Rb2BaGd2Pu2Te2O14 (P-1)
functional: ML-r2SCAN
gap to the next-higher conduction band in the same spin channel: 0.04 eV

SrFe3MoP2O13 (#225)
functional: ML-r²SCAN+U
gap to the next-higher conduction band in the same spin channel: 0.02 eV

Cs2Sc2NpS6 (#12)
functional: ML-r²SCAN+rVV10
gap to the next-higher conduction band in the same spin channel: 0.03 eV

MnGeF4 (#14)
functional: ML-r²SCAN+U+rVV10
gap to the next-higher conduction band in the same spin channel: 0.23 eV

Ba2PoUO6 (#225)
functional: ML-r2SCAN
gap to the next-higher conduction band in the same spin channel: 0.01 eV

NiAl16Hf7O40 (#1)
functional: ML-r2SCAN
gap to the next-higher conduction band in the same spin channel: 0.17 eV

Dy3NbV25Si2O42 (#2)
functional: ML-r²SCAN+U
gap to the next-higher conduction band in the same spin channel: 0.03 eV

NaNiAlF6 (Immm)
functional: ML-r²SCAN+U
gap to the next-higher conduction band in the same spin channel: 0.02 eV

BaScReO6 (#149)
functional: ML-r²SCAN+U
gap to the next-higher conduction band in the same spin channel: 0.23 eV

BaLiIrO6 (#149)
functional: ML-r2SCAN
gap to the next-higher conduction band in the same spin channel: 0.16 eV

CrTa16Mo7O48 (#8)
functional: ML-r²SCAN+U
gap to the next-higher conduction band in the same spin channel: 0.09 eV

Na3NpF8 (I4/mmm)
functional: ML-r2SCAN
gap to the next-higher conduction band in the same spin channel: 0.03 eV